Values estimated by a neural network for materials that may not exist (not first-principles results)

We ran ML-r²SCAN+rVV10 on Hf2PTe2 (2L) (remark: this method failed a lab check) and found that its W_sep is 0.355 J m⁻².
When NiS2 (2L) is calculated with ML-r²SCAN+rVV10 (remark: this method failed a lab check), the W_sep is 0.448 J m⁻².
When bilayer 1T-V2IrS2 is calculated with ML-r²SCAN+rVV10 (remark: this method failed a lab check), the W_sep is 0.451 J m⁻².
We ran ML-r²SCAN+rVV10 on ZrTeS (2L) (remark: this method failed a lab check) and found that its W_sep is 0.283 J m⁻².